Formula, Theory, Remark, Result
BeO2H2 (011)/K2PtS2 (011), ML-r²SCAN+rVV10 with HSE06 band edges, -, valence band offset E_v(BeO2H2) − E_v(K2PtS2) -4.26 eV
Ta3N5 (001)/Ca4As2O (001), ML-r²SCAN+rVV10 with HSE06 band edges, -, valence band offset E_v(Ta3N5) − E_v(Ca4As2O) -1.63 eV
PrAlO3 (01-12)/Bi2Te2Se (0001), ML-r²SCAN+rVV10 with HSE06 band edges, 4f levels left out, valence band offset E_v(PrAlO3) − E_v(Bi2Te2Se) -1.30 eV
F-43m CdSe(110) on F-43m GaAs(110), ML-r²SCAN+rVV10 with HSE06 band edges, -, valence band offset E_v(CdSe) − E_v(GaAs) -0.97 eV
"MgS (100)/Si (100), fit 2", ML-r²SCAN+rVV10 with HSE06 band edges, -, valence band offset E_v(MgS) − E_v(Si) -2.21 eV
Fm-3m BaS(100) on Pnma PbCl2(101), ML-r²SCAN+rVV10 with HSE06 band edges, -, valence band offset E_v(BaS) − E_v(PbCl2) 1.68 eV
P63/mmc SrAgP(0001) on F-43m CuI(110), ML-r²SCAN+rVV10 with HSE06 band edges, -, valence band offset E_v(SrAgP) − E_v(CuI) 1.69 eV
LaOCl (001)/Ba3P2O8 (0001), ML-r²SCAN+rVV10 with HSE06 band edges, -, valence band offset E_v(LaOCl) − E_v(Ba3P2O8) -2.80 eV
La2SiO5 (010)/LaScO3 (111), ML-r²SCAN+rVV10 with HSE06 band edges, -, valence band offset E_v(La2SiO5) − E_v(LaScO3) -0.39 eV
R-3m Sb2Te3(0001) on P63/mmc CuScO2(11-20), ML-r²SCAN+rVV10 with HSE06 band edges, -, valence band offset E_v(Sb2Te3) − E_v(CuScO2) 0.43 eV
SnS (100)/SiB3 (010), ML-r²SCAN+rVV10 with HSE06 band edges, -, valence band offset E_v(SnS) − E_v(SiB3) 0.63 eV
Si (110)/K3Sb (10-11), ML-r²SCAN+rVV10 with HSE06 band edges, -, valence band offset E_v(Si) − E_v(K3Sb) 0.07 eV
I4/mmm SnF4(001) on F-43m InSb(110), ML-r²SCAN+rVV10 with HSE06 band edges, -, valence band offset E_v(SnF4) − E_v(InSb) -5.63 eV
Pm-3m CsPbF3(110) on Cmc21 BaMgF4(010), ML-r²SCAN+rVV10 with HSE06 band edges, -, valence band offset E_v(CsPbF3) − E_v(BaMgF4) 4.52 eV
InN (11-20)/InP (110), ML-r²SCAN+rVV10 with HSE06 band edges, -, valence band offset E_v(InN) − E_v(InP) -0.54 eV
BaTe2 (112)/CuGaTe2 (110), ML-r²SCAN+rVV10 with HSE06 band edges, -, valence band offset E_v(BaTe2) − E_v(CuGaTe2) -0.04 eV
ZnSe2 (100)/La2SiO5 (100), ML-r²SCAN+rVV10 with HSE06 band edges, -, valence band offset E_v(ZnSe2) − E_v(La2SiO5) 1.88 eV
PrAlO3 (01-12)/InGaN2 (010) [wurtzite (10-10)], ML-r²SCAN+rVV10 with HSE06 band edges, 4f levels left out, valence band offset E_v(PrAlO3) − E_v(InGaN2) -1.08 eV
BaMg2P2 (0001)/CdUO4 (010), ML-r²SCAN+rVV10 with HSE06 band edges, -, valence band offset E_v(BaMg2P2) − E_v(CdUO4) 2.20 eV
CaO2H2 (0001)/SiS2 (100), ML-r²SCAN+rVV10 with HSE06 band edges, -, valence band offset E_v(CaO2H2) − E_v(SiS2) 1.00 eV
MgS (100)/trigonal SiO2 (10-10), ML-r²SCAN+rVV10 with HSE06 band edges, -, valence band offset E_v(MgS) − E_v(SiO2) 2.27 eV
"HgF2 (111)/InGaAs2 (001) [zincblende (100)], fit 2", ML-r²SCAN+rVV10 with HSE06 band edges, -, valence band offset E_v(HgF2) − E_v(InGaAs2) -2.50 eV
R-3m RbSmO2(10-14) on R-3m Sb2Te3(0001), ML-r²SCAN+rVV10 with HSE06 band edges, 4f levels left out, valence band offset E_v(RbSmO2) − E_v(Sb2Te3) -0.66 eV
Bi2O2Te (112)/YScO3 (110), ML-r²SCAN+rVV10 with HSE06 band edges, -, valence band offset E_v(Bi2O2Te) − E_v(YScO3) 2.42 eV